# ML estimates for real and hypothetical materials (not simulated directly)

Y₃Ni₄Be₄C₃ (space group I4/mmm, #139)
functional: ML-DFT (r2SCAN)
electron-phonon resistivity at 300 K: 28.3 μΩ-cm

Cr3NiAs4 (space group Pm)
functional: ML-DFT (r2SCAN)
electron-phonon resistivity at 300 K: 65 μΩ-cm

Sc5As4Se (space group Immm)
functional: ML-DFT (r2SCAN)
electron-phonon resistivity at 300 K: 18.0 μΩ-cm

Y₂SnAu (space group P2₁/m, #11)
functional: ML-DFT (r2SCAN)
electron-phonon resistivity at 300 K: 55 μΩ-cm

Mg4Rh3Ag (space group I4/mmm)
functional: ML-DFT (r2SCAN)
electron-phonon resistivity at 300 K: 4.9 μΩ-cm

Zr₂InFe₄Ru (space group P4₂nm, #102)
functional: ML-DFT (r2SCAN)
electron-phonon resistivity at 300 K: 50 μΩ-cm

La₂NiPdC (space group P4/mmm, #123)
functional: ML-DFT (r2SCAN)
electron-phonon resistivity at 300 K: 27.0 μΩ-cm

Pd2Pt10Rh3 (space group I4/mmm)
functional: ML-DFT (r2SCAN)
electron-phonon resistivity at 300 K: 13.0 μΩ-cm

ScPt6Zn (space group P4/mmm)
functional: ML-DFT (r2SCAN)
electron-phonon resistivity at 300 K: 19.2 μΩ-cm

CaTmCo2Ge2 (space group C2)
functional: ML-DFT (r2SCAN)
electron-phonon resistivity at 300 K: 73 μΩ-cm

Fe6Si (space group R-3m)
functional: ML-DFT (r2SCAN)
electron-phonon resistivity at 300 K: 22.9 μΩ-cm

La3Ga5 (space group Cmcm)
functional: ML-DFT (r2SCAN)
electron-phonon resistivity at 300 K: 124 μΩ-cm

CoPd₅ (space group P4/mmm, #123)
functional: ML-DFT (PBEsol)
electron-phonon resistivity at 300 K: 5.6 μΩ-cm

TiRhPdZn (space group F-43m)
functional: ML-DFT (r2SCAN)
electron-phonon resistivity at 300 K: 35.1 μΩ-cm

Ti₂W₅ (space group R3̄m, #166)
functional: ML-DFT (r2SCAN)
electron-phonon resistivity at 300 K: 13.1 μΩ-cm

Ba₇Ga₇Ir₁₀Os (space group P4/nmm, #129)
functional: ML-DFT (r2SCAN)
electron-phonon resistivity at 300 K: 65 μΩ-cm